# Properties predicted by machine learning for real and hypothetical materials

ML-r2SCAN+rVV10 run on S₁₅Sc₄Tl₆ [P2/m] finished: hole mass = 1.0 m_e
ML-r2SCAN+rVV10 run on Cs7La7ZrIn16Br48 [P1] finished: electron effective mass = 15 electron masses
ML-r2SCAN+rVV10 run on a-In₁₆Sb₃₃Te₅₁ (remark: a learned potential made the glass) finished: density = 5.9 g/cm³
ML-r2SCAN+rVV10 run on AlGaIn₂Te₄ (110) [I4̄2m] finished: ionization energy = 4.5 eV